Surrogate-model predictions

estimated r2SCAN+rVV10 gives the ZrW$_2$(110)/YNiSb(110) interface (remark: this method failed a lab check: work of separation) a work of separation of 3.24 J m-2.

estimated r2SCAN+rVV10 gives the Na$_2$PtO$_2$(011)/AlN(10$\bar{1}$0) interface a work of separation of 2.05 J m-2.

estimated r2SCAN+rVV10 predicts that Im-3m Li(110) on Pnma Ca2Si(011) (remark: this method failed a lab check: work of separation) has a work of separation of 1.03 J m-2.

estimated r2SCAN+rVV10 predicts that the MnPt(110)/TiIr$_3$(111) interface has a work of separation of 4.54 J m-2.